# Properties predicted by machine learning for real and hypothetical materials (not calculations)

When tin lead fluoride (Sn2PbF6) (P321, No. 150) is calculated with ML-r²SCAN, the hole mass is 2.39 m_e.
We ran an ML model of a dielectric-dependent hybrid with spin–orbit coupling on the K0.5Na0.5NbO3/SrZr0.25Ti0.75O3 heterojunction (substrate: LaGaO3(001)) (remark: this method failed a lab check) and found that its hole barrier from the first layer into the second is 0.04 eV.